Estimates only: a machine-learned model predicted what each named method would give, and no value below is a calculation or measurement. Some random noise has been added.

At the ML-estimated HSE06 level, the pairing energy (isolated neutral defects minus neutral pair, positive if bound) for one Ba atom in place of a host Ga atom and a single Cr atom replacing Ga on neighbouring sites in GaN is 1.6 eV.
Estimated defect binding energy (pair and separate parts all uncharged, positive means bound) for a defect pair in bulk 2H-WSe2 with Te substituting for Se next to one O atom in an interstitial position (ML-estimated HSE06): about 0.43 eV.
With ML-estimated r2SCAN+rVV10, the relaxed separation work for the Ti(0001)/HfC(001) (rock salt structure) interface after the addition of an amount of S equivalent to 0.40 ML (remark: this method has passed no lab check, and failed one on pairs that react) is 1.8 J/m2.
Our ML-estimated r2SCAN+rVV10 estimate of the relaxed separation energy per unit area for the Sr(001)/Zr-ended aluminium diboride-type ZrB2(0001) interface after the addition of 1.2e15 atoms/cm² of Mg (remark: this method has passed no lab check, and failed one on pairs that react) is 1.16 J/m2.
Using ML-estimated r2SCAN, we find that the relaxed film-substrate work of separation for Mg(0001) on V-ended A15-type V3Si(001) with 10.1 O atoms per square nanometre between them (remark: not checked against measurements) is 1.2 J/m².
Note on an interface between Zr5Si3 and Ge(110) containing one Se atom in place of a host Ge atom (remark: an idealized interface): segregation energy per dopant atom with ML-estimated r2SCAN is -2.6 eV.
Note that the ML-estimated HSE06 stepwise interstitial binding energy for Si (Fd-3m) containing interstitial Al attached to the vacancy-centred NV cluster (remark: all defects neutral) is 5.7 eV.
Q: What is the ML-estimated HSE06 pair stabilization energy (energy saved by combining two neutral defects into a neutral complex) for a defect pair in SnO2 with Te at a site normally held by O next to P substituting for Sn? A: 1.6 eV.
Evaluating the relaxed separation work (lower of the values for leaving the impurity on the film or on the substrate) for a layer of CuPd(110) on a substrate of La2SiO5(-101) (X1 oxyorthosilicate structure) with 3/4 ML of Si sandwiched between them (remark: not checked against measurements) with ML-estimated r2SCAN gives 0.5 J/m2.
ML-estimated r2SCAN | an interstitial Sc atom at the boundary between SiGe(110) and a film of VGe2 (CrSi2 type) (remark: an idealized interface) | bulk-to-interface transfer energy (dopant energy at the best interface site minus that in the semiconductor) | -2.68 eV
Q: What is the ML-estimated HSE06 defect binding energy (pair and separate parts all uncharged, positive means bound) for a single Sb atom replacing N next to a single B interstitial in wurtzite GaN? A: about 0.44 eV.
Note on Sc(0001) on TiSi-ended Ti5Si3(0001) (Mn5Si3 structure) with 3.5 atoms/nm² of Mn where the two meet (remark: this method has passed no lab check, and failed one on pairs that react): work of separation with ML-estimated r2SCAN+rVV10 is 3.5 J/m2.
Evaluating the work of separation (relaxed separated slabs minus the joined interface, per unit area, with the impurity on its preferred side) for Si-ended CoSi(111) (FeSi structure) covered first with 8.0e14 N atoms per square centimetre and then with Mo(110) (remark: not checked against measurements) with ML-estimated r2SCAN gives about 2.5 J/m2.
Applied to silicon containing the Al interstitial attached to a single P3V defect, ML-estimated HSE06 gives the incremental binding energy (separate cluster and interstitial minus the combined complex, all neutral) as 5.32 eV.
For the nearest-neighbour pair of an interstitial Ta atom and an interstitial Cl atom in hexagonal La2O3 (remark: all defects neutral), the defect-defect binding energy at the ML-estimated HSE06 level of theory is 3.9 eV.
The predicted neutral binding energy (referenced to the two isolated neutral defects, positive if pairing is favoured) for the Zn-on-Si substitution as a nearest neighbour of Sn at a site normally held by Si in SiGe, ordered as zinc blende (the real alloy is random), using ML-estimated HSE06, is about 0.24 eV.
Property: relaxed work of separation (cost per unit area of detaching the film, with the impurity on the more favourable face); system: an overlayer of Al3Sc(111) on VSi-ended A15-type V3Si(001) with 1.3e15 B atoms per square centimetre at the buried interface (remark: not checked against measurements); ML-estimated r2SCAN value: 2.84 J/m2.
System: an adsorbed Fe atom and an empty W lattice site side by side in monolayer WSe2 (remark: all defects neutral); functional: ML-estimated HSE06; defect-defect binding energy: 4.68 eV.
